Machine-learning estimates, not calculations

Q: What does ML-estimated HSE06 hybrid DFT give for Ta on Hf's site next to interstitial vanadium (V, which isn't a vacancy) in HfO2 (space group Pca21) (remark: shallow levels aren't counted)?
A: The (6-/7-) level relative to the valence band maximum is 6.05 eV.

Task: estimate the ML-r2SCAN result for the N interstitial carrying total charge -2 in SiC (3C).
Answer: diffusion barrier 2.2 eV